Estimates, from a fitted model

compound | ML-estimated mean atomic volume [Å³]
NaSc(SO3)2 13.8
PrGeNb 22
KCu2Cl3 24
GaV3H2O10 12.0
Rb2AsC6Br2Cl3O 23
Mn0.74Ga0.26O2 9.7
Ta3Ti6Nb2Tl6O28 14.4
LiReS2F4 15.7